Crystal  Symmetry  Functional  Remark  Result
SrGeF6  Fm-3m  ML-r2SCAN  -  predicted energy gap 7.24 eV
VNb2TeSe8  P2_1/m  ML-HSE06  -  predicted energy gap 0.00 eV
ordered Mg0.5Hg0.5Te  R3m  ML-HSE06 with spin-orbit coupling where it matters, over all directions  -  conduction-band effective mass 0.084 m_e
amorphous SiO2/HfO2 interface modified by an oxide layer of 75 at.% Yb and 25 at.% Pa on a cation basis  -  ML-r2SCAN  a learned potential made the glass; this method failed a lab check; the HfO2 is largely crystalline  ΔVt -0.156 V
Ga2Ru3Sc  Cmmm  ML-r2SCAN  -  predicted energy gap 0.00 eV
Fe3Si gate on Al2O3, with 4.5 O/nm² at the interface  -  ML-r2SCAN  a learned potential made the glass; this method failed a lab check  effective work function (EWF) 4.99 eV
Pb9Zn3O2F22  Imm2  ML-r2SCAN  -  hole eff. mass 11.8 m_e
TiS2  P-1  ML-r2SCAN  -  ε∞ 13.0